Learned estimates of DFT results for real and hypothetical materials.

With ML-r²SCAN+rVV10 with HSE06 band edges, we obtain for P6/mmm TaB2(10-12) on P63/m Ge3N4(0001), fit 2 (remark: this method failed a lab check) a φ_Bn of 1.4 eV.
Calculations on P21/m HfTe3(001) on P63mc AlN(10-10) with ML-r²SCAN+rVV10 with HSE06 band edges (remark: this method failed a lab check) yield a φ_Bn of 4.0 eV.